Surrogate-model predictions

Within surrogate r2SCAN+rVV10, hafnium diboride (0001)/HgCdTe$_{2}$(100) [zincblende (110)] (remark: this method failed a lab check: work of separation) is found to have a work of separation of 2.52 J/m².
Within surrogate r2SCAN+rVV10, protactinium nitride (111)/scandium diboride (10$\bar{1}$1) is found to have a work of separation of 2.96 J/m².
Cmcm ZrSi2(010) on R-3m HgIn(10-14) was studied in surrogate r2SCAN+rVV10, where its work of separation equals 2 J/m².
Pm-3m LaPb3(111) on Pm-3m TiTc(111) was studied in surrogate r2SCAN+rVV10, where its work of separation equals 2.48 J/m².
lithium(110)/Mn$_{2}$Au(110) was studied in surrogate r2SCAN+rVV10, where its work of separation equals 1.89 J/m².
Within surrogate r2SCAN+rVV10, KYS$_{2}$(10$\bar{1}$4)/Ga$_{2}$AsP(100) [zincblende (110)] is found to have a work of separation of 0.67 J/m².
Within surrogate r2SCAN+rVV10, Ni$_{3}$Sn$_{4}$(100)/Ba$_{2}$HfS$_{4}$(001) (remark: this method failed a lab check: work of separation) is found to have a work of separation of 1.38 J/m².
Fm-3m ZrB12(110) on P43212 ZnP2(001) was studied in surrogate r2SCAN+rVV10 (remark: this method failed a lab check: work of separation), where its work of separation equals 1.82 J/m².
Within surrogate r2SCAN+rVV10, holmium(10$\bar{1}$0)/YbHg(100) is found to have a work of separation of 2.51 J/m².
Within surrogate r2SCAN+rVV10, SrPd$_{2}$(100)/discandium carbide (0001) is found to have a work of separation of 2.76 J/m².
Within surrogate r2SCAN+rVV10, indium(001)/YGe(010) is found to have a work of separation of 1.49 J/m².
Within surrogate r2SCAN+rVV10, Ce(001) on TaB(111) (CrB structure) (remark: this method has passed no lab check, and failed one on pairs that react) is found to have a work of separation of 3.45 J/m².
ditantalum nitride (10$\bar{1}$0)/GeAsSe(001) was studied in surrogate r2SCAN+rVV10 (remark: this method failed a lab check: work of separation), where its work of separation equals 2.41 J/m².
Within surrogate r2SCAN+rVV10, gold(110)/Ag$_{2}$BaSnS$_{4}$(001) (remark: this method failed a lab check: work of separation) is found to have a work of separation of 0.9 J/m².
Within surrogate r2SCAN+rVV10, Fm-3m Xe(100) on Fm-3m SnF3(100) is found to have a work of separation of 0.26 J/m².
Within surrogate r2SCAN+rVV10, tetragonal barium titanate (100)/NaInSe$_{2}$(10$\bar{1}$4) is found to have a work of separation of 1.11 J/m².
tantalum disilicide (0001)/Ba$_{2}$NF(0001) was studied in surrogate r2SCAN+rVV10 (remark: this method failed a lab check: work of separation), where its work of separation equals 1.46 J/m².
ZrPtGe(001)/bismuth phosphate (0001) was studied in surrogate r2SCAN+rVV10 (remark: this method failed a lab check: work of separation), where its work of separation equals 1.5 J/m².
ruthenium diboride (110)/gallium arsenide (110) was studied in surrogate r2SCAN+rVV10 (remark: this method failed a lab check: work of separation), where its work of separation equals 1.96 J/m².
Cmcm ScGe(010) on Cc Ga2Se3(010) was studied in surrogate r2SCAN+rVV10 (remark: this method failed a lab check: work of separation), where its work of separation equals 1.43 J/m².
hafnium dihydride (112)/tantalum carbide (100) was studied in surrogate r2SCAN+rVV10, where its work of separation equals 2.81 J/m².
Fm-3m CoSi2(111) on P-3m1 SrZn2As2(10-11) was studied in surrogate r2SCAN+rVV10 (remark: this method failed a lab check: work of separation), where its work of separation equals 1.04 J/m².
Within surrogate r2SCAN+rVV10, zirconium monotelluride (10$\bar{1}$1)/potassium phosphide (10$\bar{1}$0) (remark: this method failed a lab check: work of separation) is found to have a work of separation of 0.79 J/m².
Within surrogate r2SCAN+rVV10, tetragonal molybdenum dioxide (001)/tetrapalladium sulfide (001) is found to have a work of separation of 2.23 J/m².